* monoclinic Ca₃Ge₂As₄ (P2₁/c, monoclinic), point defect Geᵢ: ML-r2SCAN+rVV10 with HSE06 band edges (remark: further charges may be stable) ε(+1/0) − Ev 0.62 eV
* monoclinic Al₉MoIr₂Rh₃ (C2/m, monoclinic): ML-DFT-r2SCAN plasma frequency ωp 3.39 eV
* PbV/HfO₂ gate stack: ML-DFT-r2SCAN (remark: a learned potential made the glass; this method failed a lab check) effective work function 4.11 eV
* amorphous SiO2/HfO2 with an oxide layer of 50% Nb and 50% Sn: ML-DFT-r2SCAN (remark: a learned potential made the glass; this method failed a lab check; the HfO2 is largely crystalline) shift in threshold voltage -0.159 V
* monoclinic Cu₂ZrSe₃ (C2/m, monoclinic): ML-DFT-PBEsol K0 54 GPa
* triclinic Rb₆Fe₆SnSi₁₇O₄₈ (P1, triclinic), neutral point defect V(O), oxygen-rich environment: ML-r2SCAN+U E_form 2.68 eV
* ScRh4Sn6 (I-42m): ML-r2SCAN, quasi-harmonic to first order average linear CTE at 300 K (r2SCAN) 10.5 ×10⁻⁶ K⁻¹
* monoclinic TaAsO₄ (Pc, monoclinic), point defect Asᵢ: ML-DFT-HSE06 (remark: further charges may be stable) acceptor ionization energy (0/-1) 3.08 eV